Ti3Ga (P42/n), (310) surface by ML-r2SCAN+rVV10 -> work function 3.97 eV
Hf2WB6 (R-3m), (10-11) surface by ML-RPBE -> adsorption energy of CO by RPBE -1.66 eV
La8As3NTe4 (R-3m) by ML-DFT-r2SCAN (remark: without LO-TO splitting) -> highest zone-center phonon 250 cm-1
VB on an In2AsP(110) substrate by ML-DFT-r2SCAN -> interface energy 1.90 J/m²
SrPdIn2 (Cmcm) by ML-DFT-r2SCAN -> mean linear thermal expansion at 300 K 17.4 ppm/K
amorphous Si51Mg45Ti4 oxide by ML-r2SCAN+rVV10 (remark: a learned potential made the glass) -> density 2.77 g/cm³
Co with Zr in solid solution (650 K) by ML-DFT-r2SCAN -> free energy of segregation to grain boundaries -0.99 eV
Al0.375Ga0.625As/In0.125Ga0.875P heterojunction on GaAs(001) by ML-HSE06+SOC (remark: this method failed a lab check) -> electron barrier from the first layer into the second -0.17 eV
PtTiO4 (Cmmm), neutral O-site vacancy, O-rich by ML-DFT-r2SCAN -> formation energy 2.62 eV
Pt3Sn(111)/single-layer GeSe junction by ML-r2SCAN+rVV10 -> unrelaxed work of separation 1.69 J/m²
amorphous Fe80Y6Mg7Ca7 by ML-DFT-r2SCAN (remark: a learned potential made the glass) -> density 6.06 g/cm³
EuN2Al2 (P4/nmm) by ML-DFT-r2SCAN -> formation energy -1.24 eV/atom